Crystal & Space group & Method & L* \\
\hline
Zr2MoCu & P4/mmm & ML-DFT-r2SCAN & 77.8 \\
Cu$_2$Sn$_5$Zn$_5$ & No. 12 & ML-DFT-r2SCAN & 90.2 \\
Au$_2$FeS$_6$ & No. 12 & ML-r²SCAN+rVV10 & 68.2 \\
SrZr$_4$Sc$_{10}$ & No. 15 & ML-DFT-r2SCAN & 79.3 \\
Hf$_2$Cu$_6$Ga$_5$ & No. 200 & ML-DFT-r2SCAN & 79.7 \\
EuNiP2 & Cmcm & ML-DFT-r2SCAN & 72.8 \\
Ca$_6$Mg$_{36}$Al$_{14}$Ga$_7$ & No. 147 & ML-DFT-r2SCAN & 89.9 \\
Cr$_2$PdO & No. 164 & ML-DFT-r2SCAN & 76.1 \\